La3HfN4 (lanthanum hafnium nitride) (space group Cmmm) by ML-r²SCAN → free-carrier plasma energy without interband screening 3.99 eV
intermetallic SrLa2Pr4Mg2 (space group Pmmn) by ML-r²SCAN → free-carrier plasma energy without interband screening 2.30 eV
Ca2MgGa4Sb3 (calcium magnesium gallium antimonide) (space group P-4m2) by ML-r²SCAN → free-carrier plasma energy without interband screening 4.07 eV
TaB2 (tantalum boride) (space group P6/mmm) by ML-r²SCAN → free-carrier plasma energy without interband screening 9.28 eV